Estimated by a model fitted to DFT

We ran surrogate r2SCAN+rVV10 on SrMoO₄(001) with a TaN(101̄1) (P6̄2m) overlayer (remark: this method failed a lab check: work of separation) and found that its work of separation per unit area is 1.6 J m-2.